## bastnäsite (cerium carbonate fluoride)
ML-r2SCAN+U and HSE06 results
static dielectric constant κ: 12.8

## Hg$_{0.5625}$Cd$_{0.0625}$Mg$_{0.375}$Te/Hg$_{0.5}$Zn$_{0.25}$Mg$_{0.25}$Te heterostructure, coherently strained to (001)-oriented ZnTe
ML-HSE06 + spin-orbit coupling results
remark: this method failed a lab check
electron barrier from the first layer into the second layer: 0.09 eV

## Zn(0001) on MgF2(101) (rutile structure)
ML-r2SCAN+rVV10 with HSE06 band edges results
electron barrier height: 2.88 eV

## Cu$_{2}$SbSe$_{4}$ (P-42m)
ML-HSE06 results
predicted band gap E$_{g}$: 0.00 eV

## In$_{0.25}$Al$_{0.5625}$Ga$_{0.1875}$P/Al$_{0.875}$Ga$_{0.125}$As$_{0.9375}$P$_{0.0625}$ heterostructure, coherently strained to (001)-oriented AlP
ML-HSE06 + spin-orbit coupling results
remark: this method failed a lab check
electron barrier from the first layer into the second layer: -0.03 eV

## ScTi2S4 (C2/m), (40-1) surface
ML-r2SCAN+D4 results
work function φ: 4.26 eV

## YMn2CrIn2Co (P4/mmm)
ML-r2SCAN results
predicted band gap E$_{g}$: 0.00 eV

## rhombohedral Ba$_{3}$Nb$_{2}$O$_{8}$(01-15) grown on cubic ZnSe(110)
ML-r2SCAN+rVV10 results
remark: this method failed a lab check
W$_{sep}$: 0.90 J m⁻²

## Au(001) deposited on Sn-terminated orthorhombic perovskite-structured CaSnO$_{3}$(010)
ML-r2SCAN+rVV10 with HSE06 band edges results
electron barrier height: 1.85 eV

## Ag5Ru2O6 (P-31m), (11-22) surface
ML-r2SCAN results
*NH$_{3}$ adsorption energy ΔE from r2SCAN: -1.35 eV

## Ca$_{4}$PCl$_{5}$ (C2/m)
ML-r2SCANh results
remark: without LO-TO splitting
highest phonon wavenumber at q = 0 (without LO–TO splitting): 316 cm^-1

## Sc2Zr5N8 (R-3m), neutral N vacancy, N-rich
ML-r2SCAN results
defect formation enthalpy ΔH$_{f}$: 3.23 eV

## MgCd$_{2}$P$_{2}$ (P3m1)
ML-r2SCAN results
remark: without LO-TO splitting
highest phonon wavenumber at q = 0 (without LO–TO splitting): 302 cm^-1

## CaTbTl$_{2}$ (P4/mmm)
ML-r2SCAN results
enthalpy of formation: -0.49 eV/atom

## Ga3Re2Sn4P (R-3m), Ga and Sn on each other's sites, charge: 0
ML-r2SCAN+rVV10 results
site-exchange energy for two neighboring atoms: 0.25 eV

## Cs$_{3}$Pb$_{2}$Cl$_{7}$ (I4/mmm)
ML-r2SCAN+rVV10 results
enthalpy of formation: -1.89 eV/atom

## NaInS$_{2}$ (R-3m)
ML-r2SCAN+rVV10 results
Tr(κ$_{L}$)/3 of the isotopically pure material at 300 K (BTE, r2SCAN functional): 3.4 W m⁻¹ K⁻¹

## amorphous 80.2ZnO–9.6Al$_{2}$O$_{3}$–8.4B$_{2}$O$_{3}$–1.8Na$_{2}$O (mol%)
ML-r2SCAN results
remark: a learned potential made the glass
static dielectric constant: 10.2

## Cs$_{2}$Zr$_{2}$Sn$_{3}$O$_{11}$ (I4/mcm)
ML-r2SCAN results
predicted band gap E$_{g}$: 3.14 eV

## trigonal NiTe$_{2}$(0001)/rhombohedral Ga$_{2}$O$_{3}$(0001) interface
ML-r2SCAN+rVV10 with HSE06 band edges results
remark: this method failed a lab check
electron barrier height: 2.14 eV

## AlGaN$_{2}$(000-1) covered by Mo$_{2}$S$_{3}$
ML-r2SCAN results
interfacial energy: 1.86 J m⁻²

## Ni(111) on NaTaO3(120) (orthorhombic perovskite structure)
ML-r2SCAN+rVV10 results
remark: this method failed a lab check
W$_{sep}$: 1.02 J m⁻²

## P-3m1 CaZn2As2(0001) on C2/c Lu2SiO5(10-1)
ML-r2SCAN+rVV10 results
remark: this method failed a lab check
W$_{sep}$: 0.78 J m⁻²

## niobium metal (Nb) (Im-3m), dilute Sm impurity
ML-r2SCAN results
enthalpy of dissolution of the solute from its elemental form: 1.66 eV

## GdNiAu$_{3}$ (Cmmm), (1 3 1)-oriented surface
ML-r2SCAN+rVV10 results
specific surface energy: 1.41 J m⁻²

## Ba$_{2}$ScInSe$_{5}$ (Cmc2$_{1}$)
ML-r2SCAN and r2SCAN+rVV10 results
static dielectric constant κ: 14.5

## IrO$_{2}$(110)/ML BiOCl
ML-r2SCAN+rVV10 with HSE06 band edges results
remark: this method failed a lab check
electron barrier height: 0.33 eV

## spinel MgSc$_{2}$S$_{4}$(100) grown on cubic GaSb(100), lattice match 2
ML-r2SCAN+rVV10 results
remark: this method failed a lab check
W$_{sep}$: 0.98 J m⁻²

## Ca$_{2}$PbSi$_{3}$O$_{9}$ (P-1)
ML-HSE06 results
ε$_{inf}$: 2.99

## K3InBi2 (Ibam)
ML-r2SCAN+rVV10 results
remark: without LO-TO splitting
highest phonon wavenumber at q = 0 (without LO–TO splitting): 154 cm^-1

## niobium arsenide (NbAs) (I4$_{1}$md), single Nb ↔ As site swap, charge: 0
ML-r2SCAN results
site-exchange energy for two neighboring atoms: 6.31 eV

## K2Ru3Cl2O2F8 (P-1)
ML-r2SCAN and HSE06 results
static dielectric constant κ: 8.6